Approximate values from a learned model for materials that may not exist (not calculations)

| Crystal | Symmetry | Case | Functional | Remark | Result |
|---|---|---|---|---|---|
| Mo₃K₂Te₄ | I4̄, No. 82 | - | ML-r2SCAN meta-GGA | - | low-frequency dielectric constant 14.5 |
| GaAs₁₋ₓPₓ (x = 0.875)/MgSe heterojunction, coherently strained to (110)-oriented InP | - | - | ML-HSE06 + spin-orbit coupling | this method failed a lab check | valence band offset ΔEv (positive if lower in the second layer) 1.71 eV |
| amorphous Sb17Se18Al5Ge60 | - | - | ML-HSE06 hybrid DFT | a learned potential made the glass | predicted band gap Eg excluding band-tail states 1.49 eV |
| Fe₁₁Mn₁₃O₃₂ | P1̄, No. 2 | - | ML-r2SCAN+U and HSE06 | - | low-frequency dielectric constant 15.8 |
| Pd(001) bonded to NbB(010) | - | - | ML-r2SCAN+rVV10 | this method failed a lab check | work of separation 4.94 J/m2 |
| PtK₂I₆ | Fm3̄m, No. 225 | - | ML-r2SCAN+rVV10 | - | predicted electronic band gap 0.43 eV |
| SnLi₂SrSe₄ | I222, No. 23 | - | ML-r2SCAN+rVV10 | - | hole mass 0.76 m_0 |
| Ag₂In₂Cd₂Te₃Se₃ | P1̄, No. 2 | N_Te center, at the chemical potential limit most favorable to the defect | ML-r2SCAN+rVV10 with HSE06 band edges | further charges may be stable | midgap formation energy 3.48 eV |
| Nb(110) on Y2Si2O7(110) (thortveitite structure) | - | - | ML-r2SCAN+rVV10 | this method failed a lab check | work of separation 1.40 J/m2 |
| amorphous arsenic-antimony-tellurium (13 at.% As, 15 at.% Sb and 72 at.% Te) | - | - | ML-r2SCAN meta-GGA | a learned potential made the glass | static relative permittivity εr 38.9 |
| orthorhombic perovskite TiCdO₃(301) slab | Pnma, No. 62 | from the bulk band edges | ML-HSE06 hybrid DFT | - | ionization potential 7.59 eV |
| a-Hf-Al-Ti-O (cation ratio Hf:Al:Ti = 58:29:13) | - | - | ML-r2SCAN+rVV10 | a learned potential made the glass | formation energy -3.54 eV per atom |